the orthorhombic ScSi(111)/trigonal Li2CeN2(0001) interface was studied in ML-r2SCAN+rVV10 with HSE06 band edges (remark: this method failed a lab check), where its n-type barrier height equals 1.04 eV.
the tetragonal HfH2(101)/tetragonal BaCu2O2(112) interface was studied in ML-r2SCAN+rVV10 with HSE06 band edges (remark: this method failed a lab check), where its n-type barrier height equals 0.51 eV.
Within ML-r2SCAN+rVV10 with HSE06 band edges, the cubic TiW(100) [bcc (100)]/tetragonal SrMoO4(001) interface (remark: this method failed a lab check) is found to have an n-type barrier height of 0.58 eV.
the tetragonal CoSn2(101)/cubic CaTe(100) interface was studied in ML-r2SCAN+rVV10 with HSE06 band edges (remark: this method failed a lab check), where its n-type barrier height equals 1.09 eV.
Within ML-r2SCAN+rVV10 with HSE06 band edges, the fcc Au(100)/orthorhombic SrBi2Ta2O9(100) interface (remark: this method failed a lab check) is found to have an n-type barrier height of 0.69 eV.
the β-MoTe2(001)/cubic SiGe(110) interface was studied in ML-r2SCAN+rVV10 with HSE06 band edges (remark: this method failed a lab check), where its n-type barrier height equals 0.73 eV.
the hexagonal La10Si8O3(10-10)/tetragonal BaHfN2(001) interface was studied in ML-r2SCAN+rVV10 with HSE06 band edges (remark: this method failed a lab check), where its n-type barrier height equals 0.33 eV.
Within ML-r2SCAN+rVV10 with HSE06 band edges, C2/m TaTe2(20-1) on Pnma SrCaSi(100) (remark: this method failed a lab check) is found to have an n-type barrier height of 0.74 eV.
Within ML-r2SCAN+rVV10 with HSE06 band edges, the cubic HfN(100)/orthorhombic Sr3GeO(010) interface (remark: this method failed a lab check) is found to have an n-type barrier height of 0.61 eV.
Within ML-r2SCAN+rVV10 with HSE06 band edges, Fm-3m Au(100) on Cmcm BaZnOS(010) (remark: this method failed a lab check) is found to have an n-type barrier height of 1.27 eV.
Within ML-r2SCAN+rVV10 with HSE06 band edges, Fm-3m ScSe(100) on I4/mmm PbF4(001) (remark: this method failed a lab check) is found to have an n-type barrier height of -0.07 eV.
the hexagonal Co(0001)/palmierite-type Ba3P2O8(01-15) interface, coincidence cell 2 was studied in ML-r2SCAN+rVV10 with HSE06 band edges (remark: this method failed a lab check), where its n-type barrier height equals 2.87 eV.
the cubic AcH2(111)/rhombohedral CuGaO2(01-12) interface was studied in ML-r2SCAN+rVV10 with HSE06 band edges (remark: this method failed a lab check), where its n-type barrier height equals 0.37 eV.
Within ML-r2SCAN+rVV10 with HSE06 band edges, R-3m Bi4Se3(0001) on Fm-3m MgSe(100) (remark: this method failed a lab check) is found to have an n-type barrier height of 1.51 eV.
Within ML-r2SCAN+rVV10 with HSE06 band edges, the cubic LaPd3(111)/tetragonal Zn3P2(100) interface (remark: this method failed a lab check) is found to have an n-type barrier height of 0.89 eV.
Within ML-r2SCAN+rVV10 with HSE06 band edges, I4/mmm SrGa4(112) on I222 Ag2BaSnS4(001) (remark: this method failed a lab check) is found to have an n-type barrier height of 0.62 eV.
Within ML-r2SCAN+rVV10 with HSE06 band edges, the cubic RuAl(100)/trigonal CaZn2As2(10-11) interface (remark: this method failed a lab check) is found to have an n-type barrier height of 0.61 eV.
the fcc Pd(100)/cubic Li3Sb(100) interface, coincidence cell 2 was studied in ML-r2SCAN+rVV10 with HSE06 band edges (remark: this method failed a lab check), where its n-type barrier height equals 0.69 eV.
P63/mmc Tc(10-10) on Fm-3m CdO(100) was studied in ML-r2SCAN+rVV10 with HSE06 band edges (remark: this method failed a lab check), where its n-type barrier height equals -1.04 eV.
the fcc Au(100)/cubic CuI(110) interface was studied in ML-r2SCAN+rVV10 with HSE06 band edges (remark: this method failed a lab check), where its n-type barrier height equals 1.81 eV.
the β-MoTe2(001)/hexagonal SrCuAs(0001) interface, coincidence cell 2 was studied in ML-r2SCAN+rVV10 with HSE06 band edges (remark: this method failed a lab check), where its n-type barrier height equals 0.78 eV.
Within ML-r2SCAN+rVV10 with HSE06 band edges, I4/mmm HfH2(112) on P-43m Cu3VS4(110) (remark: this method failed a lab check) is found to have an n-type barrier height of 0.60 eV.
Within ML-r2SCAN+rVV10 with HSE06 band edges, the α-Al(110)/anti-Ruddlesden–Popper Ca4Bi2O(001) interface (remark: this method failed a lab check) is found to have an n-type barrier height of 0.71 eV.
the cubic NiAl(111)/perovskite GdGaO3(100) interface was studied in ML-r2SCAN+rVV10 with HSE06 band edges (remark: this method failed a lab check; 4f levels left out), where its n-type barrier height equals 1.81 eV.